A fitted model's guesses for real and hypothetical materials:

We ran ML-r2SCAN on monoclinic Ga4La3Ca2 (C2/m, #12) and found that its interband imaginary permittivity ε″ at 1.25 eV is 28.

We ran ML-r2SCAN on MnPd7Zn4 (P-1) and found that its volume is 14 A^3/atom.

When hexagonal La2Pd2TiSb (P-6m2, #187) is calculated with ML-r2SCAN, the Young's modulus (Y) is 65 GPa.

When tetragonal AuPd8 (I4/mmm, #139) is calculated with ML-r2SCAN, the interband imaginary permittivity ε″ at 2 eV is 17.